Estimates, from a fitted model

MnV2's room-temperature ML-estimated hardness is 8 GPa.